These calculated values have been blurred a little, so none is exact

According to approximate HSE06, the Al_Ga-Mn_Ga pair in wurtzite GaN has a binding energy when E_F lies at the conduction band's bottom of -0.08 eV.
At the approximate HSE06 level, one Y atom in place of a host Ca atom as a nearest neighbour of a single F vacancy in fluorite CaF2 shows a binding energy (positive if they attract) (Y_Ca(+1) + v_F(-1) → Y_Ca–v_F(0)) of 0.63 eV.
At the approximate HSE06 level, Co_int in the +1 charge state in silicon (unpaired electrons: 2) shows a migration barrier (in all three dimensions) of 0.95 eV.
According to approximate HSE06, substitutional B on the Si sublattice paired with C substituting for N in β-Si3N4 has a transition level above valence band (-1/-2) of 3.07 eV.
According to approximate r2SCAN, the -5 state of vacancy-assisted Ga on Ti sites (with V_Ti) in TiO2 (rutile) (remark: The guest and the vacancy have formal charges of one sign, so they may repel, and be kept together only by the definition) has a migration barrier (within the (0 0 1) plane) of 1.81 eV.
At the approximate HSE06 level, C on O's site next to Ti on Hf's site in monoclinic HfO2 shows a binding energy (positive if they attract) (Fermi level at mid-gap) of 1.53 eV.
According to approximate HSE06, Al at a site normally held by Ge with an interstitial F atom as its nearest neighbour in diamond-cubic Ge [Fd-3m] has a binding energy, neutral complex from neutral partners of 1.38 eV.
According to approximate HSE06, the Na_Mg-Ti_Mg complex in periclase (MgO) has a binding energy of the pair in charge state 0 of 0.45 eV.
At the approximate r2SCAN level, Zn(i) [+2] in HfSiO4 (zircon-type) shows an energy barrier for diffusion (excluding formation) (along [0 0 1]) of 0.43 eV.
At the approximate HSE06 level, one Ge atom in place of a host Si atom and the P-on-C substitution side by side in 4H-SiC shows a neutral complex dissociation energy of 0.27 eV.
According to approximate HSE06, a complex of a F atom occupying an O site and Sn at an In site in bixbyite In2O3 has a neutral binding energy of -0.28 eV.
According to approximate r2SCAN, interstitially diffusing Cl in the -1 charge state in ZnTe (zinc-blende) has a rate-limiting migration barrier (in all three dimensions) of 1.17 eV.
According to approximate HSE06, the Al_Si substitutional defect immediately neighbouring B substituting for Si in Si2N2O [Cmc21] has a binding energy of the -1 complex of 0.23 eV.
According to approximate HSE06, N on the O sublattice and a single Nb atom replacing Zr on neighbouring sites in monoclinic ZrO2 has a binding energy (positive if they attract) (N_O(-1) + Nb_Zr(0) → N_O–Nb_Zr(-1)) of 0.15 eV.
According to approximate HSE06, the first-neighbour pair formed by a single N atom replacing O and the Si_Al substitutional defect in θ-Al2O3 [C2/m] has a transition level above valence band (+2/+1) of 0.96 eV.
According to approximate r2SCAN, In_Ir–V_Ir pair in Ir [Fm-3m] (fcc) has an energy barrier for diffusion (excluding formation) (in all three dimensions) of 2.79 eV.
According to approximate HSE06, a single S atom replacing O and the H interstitial on neighbouring sites in quartz (SiO2) [P3221] has a ε(+1/-1) above the valence band maximum of 4.74 eV.
According to approximate r2SCAN, the Cu interstitial [+1] in Y3Al5O12 [Ia-3d] (garnet) has a migration barrier (in all three dimensions) of 0.32 eV.
At the approximate HSE06 level, a missing B atom in zinc-blende BAs shows a location of ε(0/-1) above the valence band edge of 0.92 eV.
At the approximate HSE06 level, the nearest-neighbour pair of an empty Ga lattice site and one H atom in an interstitial position in zinc-blende GaP [F-43m] (remark: v_Ga can rearrange into a lower defect) shows a fixed-charge binding energy for v_Ga(-2) + H_i(+1) → v_Ga–H_i(-1) of 2 eV.
At the approximate r2SCAN level, the F_O–V_O complex with charge +3 in GeO2 [P3121] (α-quartz) (remark: The guest and the vacancy have formal charges of one sign, so they may repel, and be kept together only by the definition; In r2SCAN a form with the empty site further from the guest, or the host further rearranged, lies up to 0.2 eV below the lowest compact form) shows a migration barrier (along [0 0 1]) of 2.65 eV.
According to approximate r2SCAN, Mg(i)^+2 in Ga2O3 [C2/m] (β-phase) has a migration barrier (along [0 1 0]) of 1.24 eV.
At the approximate HSE06 level, Mg_Ga bound to a nearest-neighbour Ga vacancy [-4] in zinc-blende GaSb (remark: The guest and the vacancy have formal charges of one sign, so they may repel, and be kept together only by the definition; In r2SCAN a form with the empty site further from the guest, or the host further rearranged, lies up to 0.1 eV below the lowest compact form; The r2SCAN search in 128 sites also met a path whose top is at only about 1.6 eV) shows a hopping barrier for long-range diffusion (in all three dimensions) of 2.6 eV.
According to approximate HSE06, a complex of Zr on the Al sublattice and a single Ti atom replacing Al at nearest-neighbour separation in w-AlN has a ε(+2/+1) above the valence band maximum of 2.74 eV.
According to approximate HSE06, O on As's site next to a vacancy of Al in zinc-blende AlAs (remark: v_Al can rearrange into a lower defect) has a reaction energy gain for O_As(+1) + v_Al(-3) → O_As–v_Al(-2) of 2.48 eV.
According to approximate HSE06, the O-on-As substitution in the first coordination shell of Si on the Ga sublattice in ZB GaAs has a binding energy (positive if they attract) (Fermi level at mid-gap) of 0.38 eV.
At the approximate HSE06 level, substitutional Na on the Cu sublattice paired with interstitial H in cuprite Cu2O (remark: Na_Cu–H_i(-1) is lower with its parts further apart; the host may rearrange around H_i(-1)) shows an energy gain upon Na_Cu(0) + H_i(-1) → Na_Cu–H_i(-1) of 0.59 eV.
According to approximate HSE06, Cl on S's site next to Ti on Mo's site in 2H-MoS2 [P63/mmc] has a E_B (neutral) of 1.57 eV.
At the approximate HSE06 level, a nearest-neighbor pair of Sn on the C site and Al substituting for C in cubic diamond (C) shows a 0/-1 thermodynamic level below the CBM of 1.17 eV.
At the approximate HSE06 level, the 1NN complex of one N atom in place of a host S atom with one H atom in an interstitial position in 2H-WS2 shows a binding energy of the pair in charge state 0 of 3.04 eV.
According to approximate HSE06, a single Zr vacancy paired with Ta on the Hf sublattice at nearest-neighbour distance in Hf0.5Zr0.5O2 in hafnia's polar orthorhombic form, with Hf and Zr in alternate (001) planes (remark: the host may rearrange around Ta_Hf–v_Zr(0); Ta_Hf–v_Zr can rearrange into a lower defect; the host may rearrange around v_Zr(-1); v_Zr can rearrange into a lower defect) has a complex binding energy, Ta_Hf(+1) + v_Zr(-1) → Ta_Hf–v_Zr(0) of 0.5 eV.